Crystal & Symmetry & Theory & Plasma frequency [eV] \\
\hline
SnAg$_{3}$Cu$_{4}$InY$_{3}$ & Pm & ML-r2SCAN & 3.7 \\
Ca2NiAg & P-31m & ML-r2SCAN & 3.9 \\
BiSn$_{4}$In$_{2}$ & Cmmm & ML-r2SCAN & 7.7 \\
Y5Ru6Rh26Au & P-1 & ML-r2SCAN & 3.0 \\
ZnLaSiN & Pmmn & ML-r2SCAN & 3.0 \\
Ta$_{2}$Ru$_{5}$B$_{2}$Sn & P4/mbm & ML-r2SCAN & 2.5 \\
Mn$_{2}$CuPt$_{5}$ & I4/mmm & ML-r2SCAN & 4.3 \\
OsIr$_{9}$Ag$_{2}$Ti$_{5}$ & Imm2 & ML-r2SCAN & 3.3 \\
Pd$_{6}$PtBa & P4/mmm & ML-r2SCAN & 3.3 \\
NiRh$_{9}$Sc$_{2}$ & P4/mmm & ML-r2SCAN & 4.3 \\
Al$_{4}$FeMn & P4/mmm & ML-r2SCAN & 2.4 \\
CoCr$_{3}$Ti$_{2}$ & R$\bar{3}$m & ML-r2SCAN & 3.8 \\
AuNdSb$_{2}$ & P4/nmm & ML-r2SCAN & 4.7 \\
Zr2Sc3Be13Au4 & Cm & ML-r2SCAN & 3.2 \\
TiMn5Al4 & P4/nmm & ML-r2SCAN & 3.7 \\
GaPdDy & Pnma & ML-r2SCAN & 3.9 \\